Machine-learning estimates, not calculations

zircon-type yttrium orthovanadate (100)/orthorhombic Ba3P4 (010) was studied in ML-r²SCAN+rVV10, where its work per unit area to separate the interface into two free surfaces equals 0.76 J/m^2. orthorhombic ZrPtGe (001)/tetragonal tin monoxide (001) was studied in ML-r²SCAN+rVV10 (remark: this method failed a lab check: work of separation), where its work per unit area to separate the interface into two free surfaces equals 1.23 J/m^2. Within ML-r²SCAN+rVV10, tetragonal niobium tetratelluride (100)/fluorite-type nickel disilicide (111) is found to have a work per unit area to separate the interface into two free surfaces of 0.62 J/m^2. L21 Co2FeSi (111)/orthorhombic Pd3Te2 (110) was studied in ML-r²SCAN+rVV10, where its work per unit area to separate the interface into two free surfaces equals 3.28 J/m^2. Within ML-r²SCAN+rVV10, hexagonal palladium silicide (0001)/AuCu3-type TmIn3 (111) is found to have a work per unit area to separate the interface into two free surfaces of 2.59 J/m^2. cubic TiRu (100)/monoclinic tantalum pentoxide (110) was studied in ML-r²SCAN+rVV10 (remark: this method failed a lab check: work of separation), where its work per unit area to separate the interface into two free surfaces equals 2.77 J/m^2. Within ML-r²SCAN+rVV10, Pm-3n Nb3Te(111) on Pm-3n Nb3Ge(111) is found to have a work per unit area to separate the interface into two free surfaces of 4.64 J/m^2. Within ML-r²SCAN+rVV10, ruthenium aluminide (110) on zinc aluminate (001) (spinel structure) (remark: this method failed a lab check: a work of adhesion's change between two substrates) is found to have a reversible work per unit area to separate the interface into two free surfaces of 1.16 J/m^2. Within ML-r²SCAN+rVV10, hexagonal Nb2AlC (0001)/cubic actinium dihydride (111) is found to have a work per unit area to separate the interface into two free surfaces of 2.25 J/m^2. bcc lithium (100)/tetragonal dititanium nitride (111) was studied in ML-r²SCAN+rVV10, where its work per unit area to separate the interface into two free surfaces equals 1.66 J/m^2. Within ML-r²SCAN+rVV10, B2 ErMg (100)/rhombohedral Bi2GeTe4 (0001) (remark: this method failed a lab check: work of separation) is found to have a work per unit area to separate the interface into two free surfaces of 2.42 J/m^2. Within ML-r²SCAN+rVV10, cubic aluminum antimonide (111)A/cubic strontium chloride (111) is found to have a work per unit area to separate the interface into two free surfaces of 0.23 J/m^2. Within ML-r²SCAN+rVV10, palladium (001) on zirconium carbide (110) (rock salt structure) (remark: this method has passed no lab check, and failed one on pairs that react) is found to have a reversible work per unit area to separate the interface into two free surfaces of 4.26 J/m^2. Within ML-r²SCAN+rVV10, cubic Co2MnSi (111)/rhombohedral indium monoselenide (0001) (remark: this method failed a lab check: work of separation) is found to have a work per unit area to separate the interface into two free surfaces of 1.54 J/m^2. Within ML-r²SCAN+rVV10, tetragonal CuMnAs (100)/hexagonal Ru7B3 (0001) is found to have a work per unit area to separate the interface into two free surfaces of 4.07 J/m^2. Within ML-r²SCAN+rVV10, P6/mmm BaAg5(11-21) on I4/mmm Ba4Sb2O(001) (remark: this method failed a lab check: work of separation) is found to have a work per unit area to separate the interface into two free surfaces of 0.9 J/m^2. Within ML-r²SCAN+rVV10, hexagonal vanadium phosphide (10-10)/cubic FeCo (110) is found to have a work per unit area to separate the interface into two free surfaces of 3.44 J/m^2. Within ML-r²SCAN+rVV10, cubic potassium magnesium fluoride (100)/cubic cadmium sulfide (100) is found to have a work per unit area to separate the interface into two free surfaces of 0.76 J/m^2. Within ML-r²SCAN+rVV10, δ-Ni2Si (001)/hcp lutetium (10-11) is found to have a work per unit area to separate the interface into two free surfaces of 4.08 J/m^2. orthorhombic copper germanium telluride (101)/tetragonal FeNi (001) was studied in ML-r²SCAN+rVV10, where its work per unit area to separate the interface into two free surfaces equals 2.42 J/m^2. hexagonal niobium gallium carbide (0001)/cubic yttrium dihydride (111) was studied in ML-r²SCAN+rVV10, where its work per unit area to separate the interface into two free surfaces equals 2.46 J/m^2. P-3m1 CaCd2As2(10-11) on Cmce Bi2TeO6(110) was studied in ML-r²SCAN+rVV10, where its work per unit area to separate the interface into two free surfaces equals 1.12 J/m^2. Within ML-r²SCAN+rVV10, hexagonal Ta2GaC (0001)/hexagonal ruthenium (0001) is found to have a work per unit area to separate the interface into two free surfaces of 6.02 J/m^2. α2-Ti3Al (0001)/cubic iron (100) was studied in ML-r²SCAN+rVV10, where its work per unit area to separate the interface into two free surfaces equals 4.67 J/m^2.